formula & space group & method & mean electron effective mass [electron masses] \\
\hline
Ge14H12N6Se2 & P-1, no. 2 & ML-r²SCAN+rVV10 & 0.8 \\
K2SbTe3Tl & P213, no. 198 & ML-r2SCAN meta-GGA & 1.5 \\
Rb2SeSnTe3Zn & P21, no. 4 & ML-r2SCAN meta-GGA & 0.5 \\
rubidium sodium yttrium bromide (Rb2NaYBr6) & Fm-3m, no. 225 & ML-r²SCAN+rVV10 & 1.6 \\
C4H14Al2N2O10P2 & P21/c, no. 14 & ML-r²SCAN+rVV10 & 0.8 \\
O9Pa2SbTl3 & Pnna, no. 52 & ML-r2SCAN meta-GGA & 3 \\
ordered Ba0.5Ca0.5Re2O8 & P-1, no. 2 & ML-r2SCAN meta-GGA & 10 \\
magnesium beryllium selenide (MgBe2Se3) & Cmc21, no. 36 & ML-r2SCAN meta-GGA & 0.4 \\
Ga4Se7Si & Pc, no. 7 & ML-r²SCAN+rVV10 & 0.3 \\
CuLa3Se7Si & P63, no. 173 & ML-r²SCAN+rVV10, without spin-orbit coupling, over all directions & 0.8 \\
LaLuO3 (lanthanum lutetium oxide) & Pnma, no. 62 & ML-r2SCAN meta-GGA & 5 \\
Ba3ClO10P3 & P-1, no. 2 & ML-r²SCAN, over all directions & 0.5 \\
C7H6O4S3 & P21, no. 4 & ML-r²SCAN+rVV10 & 6 \\
Fe4GaLa8O24Sc3 & P21/m, no. 11 & ML-r²SCAN+U & 19 \\
lithium strontium bromide (Li2SrBr4) & Cmcm, no. 63 & ML-r²SCAN+rVV10 & 0.6 \\
Na2BaSnO4 & P2/m & ML-r2SCAN meta-GGA & 0.4 \\
strontium hafnium oxide (Sr2Hf3O8) & C2/m, no. 12 & ML-r2SCAN meta-GGA & 1.0 \\
Cs2W2O7 (cesium ditungstate) & P21/c, no. 14 & ML-r²SCAN+U & 1.7 \\
Cl6CsGeY & P-31c, no. 163 & ML-r²SCAN+rVV10 & 4 \\
C4H5N3O2 & P21/c, no. 14 & ML-r²SCAN+rVV10 & 5 \\
As2H4MnO4S & Pccn, no. 56 & ML-r2SCAN meta-GGA & 2.5 \\
CdHIS & P63mc, no. 186 & ML-r²SCAN+rVV10 & 0.3 \\
ordered Hf0.5Ti0.5Se3 & Pm, no. 6 & ML-r²SCAN+rVV10 & 0.5 \\
calcium cerium phosphide (CaCeP2) & I41/amd, no. 141 & ML-r2SCAN meta-GGA & 25 \\